Estimated by a model fitted to DFT

α-Al2O3, As occupying one Al site immediately neighbouring the S-on-O substitution
functional: estimated HSE06
binding energy (positive if they attract) (As_Al(+1) + S_O(0) → As_Al–S_O(+1)): 1 eV

monoclinic HfO2 (P21/c), complex of B substituting for Hf and a single N interstitial at nearest-neighbour separation
functional: estimated HSE06
binding energy with the Fermi level at the conduction band's bottom: -0.03 eV

wurtzite GaN (P63mc), substitutional Sb on the Ga sublattice next to a Sc atom occupying a Ga site
functional: surrogate HSE06
binding energy (positive if they attract) (between neutral defects): 0.04 eV

4H-silicon carbide (P6_3mc), substitutional Sc impurity at the Si site paired with a substitutional vanadium impurity at the C site
functional: surrogate DFT-HSE06
binding energy E_b (neutral pair from neutral constituents, positive if bound): 2.46 eV

α-quartz SiO2, nearest-neighbour configuration of Te on the O sublattice and one Fe atom in place of a host Si atom
functional: ML-estimated HSE06
pair binding energy for a Fermi level at mid-gap: 0.69 eV

m-ZrO2, one P atom in place of a host O atom as a nearest neighbour of the Al_Zr substitutional defect
functional: surrogate HSE06
binding energy when E_F lies at the host's own trapped hole's level: 2.32 eV